Note: every value here is a machine-learned estimate of the named method's result; none was calculated or measured. Some random noise has been added.

ML-predicted r2SCAN puts the interface segregation energy (referenced to the dopant inside the semiconductor, negative if the best interface site attracts it) for the ZrIr2/Si(001) heterointerface hosting the Au_i defect (remark: an idealized interface) at -2.2 eV.
We consider an extra Mn atom between lattice sites sitting between the ScPt film and the SiGe(001) surface (remark: an idealized interface), for which the ML-predicted r2SCAN interface segregation energy (referenced to the dopant inside the semiconductor, negative if the best interface site attracts it) is about -2.06 eV.
Turning to interstitial Nb at an interface site in the PdSn3/Si(110) stack (remark: an idealized interface), the ML-predicted r2SCAN segregation energy amounts to -1.3 eV.
Applied to the Pd2Si/SiGe(110) interface with one P atom in place of a host Si atom (remark: an idealized interface), ML-predicted r2SCAN gives the solute segregation energy (energy with the dopant at its preferred interface site less that with it in the semiconductor) as about -1.1 eV.
Density functional theory with ML-predicted r2SCAN puts the minimum segregation energy (interface minus semiconductor interior, at the most favourable site) for the N-on-Ge substitution at the Ge(110) face beneath a layer of Mo3Ge (remark: an idealized interface) at -1.8 eV.
Density functional theory with ML-predicted r2SCAN puts the segregation energy per atom (most stable interface position minus a position inside the semiconductor) for Ga substituting for Ge at the plane of contact between amorphous Sc0.9Si0.1O1.55 and Ge(001) (remark: an idealized interface; a learned potential made the glass) at about -0.6 eV.
The ML-predicted r2SCAN prediction for the best-site segregation energy of the Ga-on-Si substitution where Hf3Si2 (U3Si2 type) meets Si(001) (remark: an idealized interface) is -1.43 eV.
Evaluating the interfacial segregation energy for the Zn-on-Si substitution at the boundary between Si(110) and a film of LaSn3 (remark: an idealized interface) with ML-predicted r2SCAN gives -2.5 eV.
With the ML-predicted r2SCAN functional, the segregation energy per dopant atom for an interstitial H atom at the interface between Mo3P and Si(111) (remark: an idealized interface) works out to -1.0 eV.
